{"formula": "Ru(0001) on TiO2(101) (rutile structure)", "xc": "ML-r²SCAN+rVV10 with HSE06 band edges", "Schottky barrier to the conduction band [eV]": 0.75}
{"formula": "V(110) deposited on CaO(001)", "xc": "ML-r²SCAN+rVV10 with HSE06 band edges", "Schottky barrier to the conduction band [eV]": 1.26}
{"formula": "Ti(0001) deposited on WO3(001)", "xc": "ML-r²SCAN+rVV10 with HSE06 band edges", "Schottky barrier to the conduction band [eV]": 0.05}
{"formula": "Bi(0001) on KTaO3(110) (cubic perovskite structure)", "xc": "ML-r²SCAN+rVV10 with HSE06 band edges", "Schottky barrier to the conduction band [eV]": -0.24}
{"formula": "CoAl(110) deposited on bixbyite-structured In2O3(110)", "xc": "ML-r²SCAN+rVV10 with HSE06 band edges", "Schottky barrier to the conduction band [eV]": -0.42}
{"formula": "Pd(001) on KMgF3(110) (cubic perovskite structure)", "xc": "ML-r²SCAN+rVV10 with HSE06 band edges", "Schottky barrier to the conduction band [eV]": 4.01}
{"formula": "Ir(111) deposited on YTaO4(010)", "xc": "ML-r²SCAN+rVV10 with HSE06 band edges", "Schottky barrier to the conduction band [eV]": 1.60}
{"formula": "Na(110) deposited on Li3PO4(010)", "xc": "ML-r²SCAN+rVV10 with HSE06 band edges", "Schottky barrier to the conduction band [eV]": 2.73}
{"formula": "Y(0001) deposited on corundum-structured In2O3(0001)", "xc": "ML-r²SCAN+rVV10 with HSE06 band edges", "Schottky barrier to the conduction band [eV]": -0.67}
{"formula": "Sb(0001) deposited on TiO2-ended BaTiO3(001)", "xc": "ML-r²SCAN+rVV10 with HSE06 band edges", "Schottky barrier to the conduction band [eV]": 0.55}
{"formula": "Zn(0001) deposited on BiOCl(001)", "xc": "ML-r²SCAN+rVV10 with HSE06 band edges", "Schottky barrier to the conduction band [eV]": -0.02}
{"formula": "Al(111) deposited on Y2Si2O7(110)", "xc": "ML-r²SCAN+rVV10 with HSE06 band edges", "Schottky barrier to the conduction band [eV]": 1.79}
{"formula": "Y(0001) deposited on LiCl(110)", "xc": "ML-r²SCAN+rVV10 with HSE06 band edges", "Schottky barrier to the conduction band [eV]": 2.30}
{"formula": "Tl(0001) deposited on Y2O3(110)", "xc": "ML-r²SCAN+rVV10 with HSE06 band edges", "Schottky barrier to the conduction band [eV]": 2.30}
{"formula": "Pb(001) deposited on ScPO4(100)", "xc": "ML-r²SCAN+rVV10 with HSE06 band edges", "Schottky barrier to the conduction band [eV]": 1.75}
{"formula": "Pd(001) on Ta3N5(110) (pseudobrookite structure)", "xc": "ML-r²SCAN+rVV10 with HSE06 band edges", "Schottky barrier to the conduction band [eV]": 0.82}
{"formula": "Ni(111) deposited on CaZrO3(001)", "xc": "ML-r²SCAN+rVV10 with HSE06 band edges", "Schottky barrier to the conduction band [eV]": 1.94}
{"formula": "Sb(0001) deposited on PbWO4(001)", "xc": "ML-r²SCAN+rVV10 with HSE06 band edges", "Schottky barrier to the conduction band [eV]": 1.23}
{"formula": "Al(001) deposited on MgTiO3(10−14)", "xc": "ML-r²SCAN+rVV10 with HSE06 band edges", "Schottky barrier to the conduction band [eV]": 0.73}
{"formula": "Rh(111) deposited on LaPO4(001)", "xc": "ML-r²SCAN+rVV10 with HSE06 band edges", "Schottky barrier to the conduction band [eV]": 3.67}
{"formula": "Au(111) on Sr-ended SrHfO3(101) (orthorhombic perovskite structure)", "xc": "ML-r²SCAN+rVV10 with HSE06 band edges", "Schottky barrier to the conduction band [eV]": 3.59}
{"formula": "CoAl(110) deposited on BAs(110)", "xc": "ML-r²SCAN+rVV10 with HSE06 band edges", "Schottky barrier to the conduction band [eV]": 1.42}
{"formula": "Ag(001) deposited on α-cristobalite-structured SiO2(001)", "xc": "ML-r²SCAN+rVV10 with HSE06 band edges", "Schottky barrier to the conduction band [eV]": 3.43}
{"formula": "Tl(0001) on BaO-ended BaSnO3(001) (cubic perovskite structure)", "xc": "ML-r²SCAN+rVV10 with HSE06 band edges", "Schottky barrier to the conduction band [eV]": -0.14}